Estimates for ideal, clean interfaces

We ran ML-predicted r²SCAN+rVV10 on rhombohedral Al₂O₃(0001) with a rhombohedral PtTe(0001) overlayer (remark: this method failed a lab check: work of separation) and found that its work of separation (WoS) is 0.5 J/m2.